ML-r2SCAN meta-GGA gives tetragonal Ti₂WPd (space group P4/mmm, #123) an interband part of Im ε(ω) at a photon energy of 1 eV of 41.0.
ML-r2SCAN meta-GGA predicts that rhombohedral BaPd₂AgSi₄ (space group R3̄m, #166) has an interband part of Im ε(ω) at a photon energy of 1 eV of 20.4.